Surrogate-model predictions

[surrogate r2SCAN+rVV10] rhombohedral Bi(01-15) on top of monoclinic ZrTe3(001): separation work = 0.34 J/m²
[surrogate r2SCAN+rVV10] orthorhombic ScSi(010) on top of cubic AcH2(111): separation work = 1.44 J/m²
[surrogate r2SCAN+rVV10] Im-3m Fe(110) on Cmcm ScGe2(021): separation work = 3.16 J/m²
[surrogate r2SCAN+rVV10] cubic HfN(100) on top of cubic NbO(100): separation work = 2.49 J/m²
[surrogate r2SCAN+rVV10] P6/mmm SrAg5(0001) on P4/mmm BaNb4O6(001): separation work = 1.27 J/m²
[surrogate r2SCAN+rVV10] orthorhombic BaPd(010) on top of monoclinic LuNbO4(110) (remark: this method failed a lab check: work of separation): separation work = 1.15 J/m²
[surrogate r2SCAN+rVV10] R-3m Y2C(0001) on Pnma PdGe(111): separation work = 2.93 J/m²
[surrogate r2SCAN+rVV10] hexagonal TaSi2(10-10) on top of orthorhombic YSi(111): separation work = 2.77 J/m²